A fitted model's guesses for materials that may not exist:

ML-r2SCAN gives Y3Zn on amorphous ZrO2 (remark: a learned potential made the glass; this method failed a lab check) an EWF of 3.59 eV.

ML-r2SCAN predicts that amorphous Al2O3 with a crystalline TaWN2 metal gate (remark: a learned potential made the glass; this method failed a lab check) has an EWF of 4.83 eV.